Throughout this document, values are a machine-learned model's estimates of what the named functional would produce, not calculations or measurements. Some random noise has been added.

For NiAs2 on Ge(001) with the C interstitial at the interface (remark: an idealized interface), the ML-predicted r2SCAN interface segregation energy is -1.7 eV.
When a film of CoAl(110) on B-ended ScB2(0001) (aluminium diboride structure) with an amount of O equivalent to 0.19 ML at the interface (remark: not checked against measurements) is treated with ML-predicted r2SCAN, the relaxed work of separation (cost per unit area of detaching the film, with the impurity on the more favourable face) is 2.6 J/m².
For the segregation energy per atom (most stable interface position minus a position inside the semiconductor) of the Pb (fcc)/Si(111) interface with the Ga-on-Si substitution (remark: an idealized interface), ML-predicted r2SCAN yields 0.0 eV.
According to ML-predicted r2SCAN, the minimum segregation energy (interface minus semiconductor interior, at the most favourable site) for the TiCu2Al/Si(110) interface with Au at an interstitial site (remark: an idealized interface) equals -3.16 eV.
Next is a pair of adjacent defects in WSe2 (P63/mmc) comprising an interstitial O atom and a vacant W site, where ML-predicted HSE06 puts the pair stabilization energy (energy saved by combining two neutral defects into a neutral complex) at 0.0 eV.
With exchange and correlation described by ML-predicted r2SCAN+rVV10, the relaxed adhesion energy (work per area to split the interface, minimized over which surface keeps the impurity) for Ta(110) on WSi2(101) (molybdenum disilicide structure) with 4.3e14 Cl atoms per square centimetre where the two meet (remark: this method has passed no lab check, and failed one on pairs that react) is 1.2 J/m².
Property: interface segregation energy; system: the Bi-on-Si substitution at the Si(110) face beneath a layer of Y (remark: an idealized interface); ML-predicted r2SCAN value: -1.6 eV.
In the case of an interface holding 3.8e14 atoms/cm² of C between Au(111) and SrO(001) (rock salt structure) (remark: not checked against measurements), the relaxed interfacial work of separation from ML-predicted r2SCAN is 1.2 J/m².
The predicted interstitial detachment energy (cost of moving the added interstitial far from the cluster, all species neutral) for the Mo_i defect held at a vacancy decorated with four Mg on adjacent substitutional sites in Ge (Fd-3m), using ML-predicted HSE06, is 2.3 eV.
Q: What is the ML-predicted HSE06 pair dissociation energy (energy needed to split the neutral pair into isolated neutral defects) for the Ca_Si substitutional defect directly beside the N_C substitutional defect in SiC (P63mc)? A: 3.5 eV.
The predicted interfacial work of separation (both surfaces relaxed, impurity retained by the one that binds it more strongly) for ZrO2(210) (polar orthorhombic hafnia structure) covered first with 2.6 atoms of S per square nanometre and then with Pd(111) (remark: not checked against measurements), using ML-predicted r2SCAN, is 0.56 J/m².
